Machine-learning estimates, not calculations

We ran estimated HSE on interstitial Li (Li_i) diffusion in bulk 2H-tungsten disulphide (q=+1) and found that its migration barrier is 0.53 eV. We ran ML-HSE on C migration by the interstitial mechanism in SnO [P4/nmm] (tetragonal, charge 0) and found that its migration barrier is 1.48 eV. When the Ti–vacancy pair moving on the Ge sublattice in diamond-cubic germanium (q=-2) is calculated with ML-estimated HSE, the migration barrier is 1.41 eV. When the I–vacancy pair moving on the O sublattice in zircon-type ZrSiO4 (q=+3) is calculated with ML-r²SCAN, the migration barrier is 3.17 eV. We ran surrogate r²SCAN on As migration by the vacancy mechanism in ZnS [F-43m] (zinc-blende, on S's site, paired with a vacancy of S, charge +3) and found that its migration barrier is 1.68 eV. We ran ML-estimated r²SCAN on interstitial Ta (Ta_i) diffusion in rutile titania (q=+3) and found that its migration barrier is 1.82 eV. When the Cr–vacancy pair moving on the Zr sublattice in rock salt zirconium mononitride is calculated with ML-r²SCAN, the migration barrier is 3.82 eV. When W migration by the interstitial mechanism in GaAs [F-43m] (zinc-blende, charge +3) is calculated with ML-predicted r²SCAN, the migration barrier is 1.65 eV.